These calculated values have been blurred a little, so none is exact.

We report the approximate r2SCAN+rVV10 with HSE06 band edges valence offset (film less substrate) for tetragonal Ba2PbO4 (001) on a hexagonal BN (0001) substrate as 1.9 eV.
The approximate r2SCAN (VASP, relaxed) number for the segregation energy from the bulk of Sb for Ge in plane 3 (site 4, with 2 Ge and 2 Si as neighbours) at a contact of amorphous Ti0.50(Si,Ge)0.50 on Si0.5Ge0.5, sample 3 is -0.91 eV.
Going by approximate r²SCAN, the migration barrier (along [0 0 1]) for V_Hf-mediated Ta_Hf diffusion in polar orthorhombic HfO2 (#29, q = -3) should be 2.7 eV.
Approximate HSE06 puts the metastable transition level above valence band (+1/0) for the S–H complex (S_N–H_i) in BN (#216) at 2.54 eV.
For Be migration by the vacancy mechanism in GaSb (F-43m, zinc-blende, on Ga's site, paired with a vacancy of Ga, charge -4) (remark: The guest and the vacancy have formal charges of one sign, so they may repel, and be kept together only by the definition), the top of the highest hop in which the guest moves expected from approximate HSE06 is 2.32 eV.
The vacancy formation energy for V_Nb-mediated Au_Nb diffusion in Nb, according to approximate r²SCAN, is 2.7 eV.
